Machine-learning estimates, not calculations

{"formula": "tetragonal SrTiO3", "sg": "I4/mcm", "case": "S on O's site next to a vacancy of O", "xc": "estimated hybrid DFT (HSE06)", "remark": "shallow levels aren't counted", "(+6/+8) thermodynamic transition level above the valence band edge [eV]": 1.01}
{"formula": "ZrSiO4", "sg": "I41/amd", "case": "S on O's site next to Ta on Zr's site", "xc": "ML-estimated hybrid DFT (HSE06)", "remark": "shallow levels aren't counted", "(-3/-1) thermodynamic transition level above the valence band edge [eV]": 6.25}
{"formula": "monoclinic HfO2", "sg": "P21/c", "case": "S on O's site next to interstitial Na", "xc": "surrogate hybrid DFT (HSE06)", "remark": "shallow levels aren't counted", "(-1/0) thermodynamic transition level above the valence band edge [eV]": 5.34}
{"formula": "wurtzite gallium nitride", "sg": "P63mc", "case": "Hf atom occupying a Ga lattice site paired with interstitial F", "xc": "ML-hybrid DFT (HSE06)", "remark": "shallow levels aren't counted", "(0/+1) thermodynamic transition level above the valence band edge [eV]": 0.23}
{"formula": "MgO", "sg": "Fm-3m", "case": "In on Mg's site next to N on O's site", "xc": "ML-estimated hybrid DFT (HSE06)", "remark": "shallow levels aren't counted", "(+1/+2) thermodynamic transition level above the valence band edge [eV]": 0.36}
{"formula": "beta-silicon carbide", "case": "Sc atom occupying a C lattice site paired with interstitial Li", "xc": "estimated hybrid DFT (HSE06)", "remark": "shallow levels aren't counted", "(0/+1) thermodynamic transition level above the valence band edge [eV]": 1.13}
{"formula": "monoclinic ordered Hf0.5Zr0.5O2", "sg": "Pc", "case": "Ag atom occupying a Zr lattice site paired with a Mg atom occupying a Hf lattice site, ordered arrangement of the alloy atoms", "xc": "estimated hybrid DFT (HSE06)", "remark": "shallow levels aren't counted", "(-1/0) thermodynamic transition level above the valence band edge [eV]": 0.91}
{"formula": "α-alumina", "case": "Fe atom occupying an Al lattice site paired with a Ga atom occupying an Al lattice site", "xc": "ML-predicted hybrid DFT (HSE06)", "remark": "shallow levels aren't counted", "(0/+1) thermodynamic transition level above the valence band edge [eV]": 1.15}
{"formula": "2H-WS2", "sg": "P63/mmc", "case": "Sn on W's site next to interstitial O", "xc": "estimated hybrid DFT (HSE06)", "remark": "shallow levels aren't counted", "(-1/0) thermodynamic transition level above the valence band edge [eV]": 0.31}
{"formula": "wurtzite AlN", "sg": "P63mc", "case": "K on Al's site next to Na on Al's site", "xc": "ML-predicted hybrid DFT (HSE06)", "remark": "shallow levels aren't counted", "(+1/+2) thermodynamic transition level above the valence band edge [eV]": 0.24}
{"formula": "monoclinic IGZO", "sg": "P2/m", "case": "P atom occupying a Ga lattice site paired with the In vacancy, ordered arrangement of the alloy atoms", "xc": "estimated hybrid DFT (HSE06)", "remark": "shallow levels aren't counted", "(0/+2) thermodynamic transition level above the valence band edge [eV]": 0.72}
{"formula": "rutile germanium dioxide", "sg": "P42/mnm", "case": "Nb atom occupying a Ge lattice site paired with a Ta atom occupying a Ge lattice site", "xc": "ML-hybrid DFT (HSE06)", "remark": "shallow levels aren't counted", "(0/+2) thermodynamic transition level above the valence band edge [eV]": 3.63}